A fitted model's guesses for known or invented materials.

Formula & Symmetry & Method & Birefringence at long wavelengths \\
\hline
Gd2MoSiO8 & I-4 & ML-r²SCAN shifted to the HSE06 gap & 0.072 \\
NaLaS2 (sodium lanthanum sulfide) & I4_1/amd & ML-r²SCAN+rVV10 shifted to the HSE06 gap & 0.029 \\
Ba4Na3ErGe2Br18 & P2_1/c & ML-r²SCAN+rVV10 shifted to the HSE06 gap & 0.0155 \\
CaAgScTe3 & P-6m2 & ML-r²SCAN shifted to the HSE06 gap & 0.121 \\
C9H14AuN3O5 & P-1 & ML-r²SCAN+rVV10 shifted to the HSE06 gap & 0.31 \\
GeCl4 (germanium tetrachloride) & P2_1/c & ML-r²SCAN+rVV10 shifted to the HSE06 gap & 0.0099 \\
C14H15WO5 & P1 & ML-r²SCAN+rVV10 shifted to the HSE06 gap & 0.160 \\
Ba3Ra2Yb4Bi6S20 & P-1 & ML-r²SCAN+rVV10 shifted to the HSE06 gap & 0.109 \\
LiHgInF6 & P4_2nm & ML-r²SCAN shifted to the HSE06 gap & 0.036 \\
Ca4FeGd3O10 & P21/c & ML-r²SCAN+U shifted to the HSE06 gap & 0.033 \\
VFe3CoAs3O16 & P1 & ML-r²SCAN shifted to the HSE06 gap & 0.084 \\
Be2ZnWN4 & I-42m & ML-r²SCAN shifted to the HSE06 gap & 0.090 \\
Ba4Al6O13 & R32 & ML-r²SCAN shifted to the HSE06 gap & 0.0054 \\
C16B12MnN2Te4 & P-1 & ML-r²SCAN+rVV10 shifted to the HSE06 gap & 0.61 \\
ordered Sr0.5Ca0.5HfO3 & Pmc2_1 & ML-r²SCAN shifted to the HSE06 gap & 0.0111 \\
Si16H8F8I4S2 & P3m1 & ML-r²SCAN+rVV10 shifted to the HSE06 gap & 0.266 \\